TcZr3 (Immm) | ML-r²SCAN | universal anisotropy index: 0.253
Rh3Te2 (Ibam) | ML-r²SCAN | width of hyperbolic range: 0.000 eV
Al2OSeV2 (P-4m2) | ML-r2SCAN+rVV10 | interband ε2 (3 eV): 13.3
Ga3InSb4 (I-42d) | ML-HSE06+D3 | volume: 28.9 Å³/atom
Sr2NbWN5 (Cmc21) | ML-r²SCAN | Debye temperature: 362 K
Au3Hf (P63/mmc) | ML-r²SCAN | resistivity times mean free path along best axis: 10.6 ×10⁻¹⁶ Ω m²
Hf6Mn16Zn7 (Fm-3m) | ML-r²SCAN | elastic constant (C44): 71.9 GPa
VP4–4H-SiC(0001) interface | ML-r2SCAN with HSE06 band edges (remark: this method failed a lab check) | hole barrier: 2.25 eV
Nb3Au–Ge(001) interface | ML-r2SCAN with HSE06 band edges (remark: this method failed a lab check) | hole barrier: 0.15 eV
CuFO2 (P4/mmm) | ML-r²SCAN | largest atomic moment: 0.53 μB
AgCl6Mn (C2), T/K = 300 | ML-r2SCAN+rVV10 | frequency below which heat is carried (90%): 92 cm-1
Ca2P2O7 (calcium pyrophosphate) (P-1) | ML-r²SCAN | Poisson ratio: 0.282
Sn6Sr2Te (P-3m1) | ML-r²SCAN | interband ε2 (1.25 eV): 31.0
Ir6NiTi (Fmmm) | ML-r²SCAN | cohesive energy: 6.85 eV/atom
BaCaInRh (C2/m) | ML-r²SCAN | daylight through a 10 nm film: 36.2 %
Ca(001) deposited on Hf-terminated SrHfO3(010) (orthorhombic perovskite structure) | ML-r2SCAN+rVV10 | spacing: 1.66 Å